Learned estimates of DFT results (not first-principles results).

When CoTaTe5 (Cmcm) is calculated with ML-r2SCAN+rVV10 (remark: without LO-TO splitting), the highest Γ-point phonon frequency is 241 cm^-1.

We ran ML-r²SCAN on amorphous Al46Sb30Sc24 oxide (remark: a learned potential made the glass) and found that its predicted bandgap with tail states is 3.4 eV.

When K2S2O8 (P-1) is calculated with ML-r²SCAN, the mh* is 22 m₀.

When C10H12Bi2NiO6S2 (P-1) is calculated with ML-r2SCAN+rVV10, the electron effective mass m* is 5 m₀.

When NbSn2 on 3C-SiC(001) is calculated with ML-r²SCAN, the interfacial energy per unit area (γ_int) is 2.1 J m⁻².

We ran ML-r²SCAN on As4IrSn (P4/mmm) and found that its incompressibility is 98 GPa.

When La3Zr7PaPb7O28 (Pbam) (at 300 K) is calculated with ML-r²SCAN, the kL (no isotope scattering) is 1.2 W/m-K.

We ran ML-r²SCAN on amorphous Ta57La30Co13 oxide (remark: a learned potential made the glass) and found that its ε(0) is 20.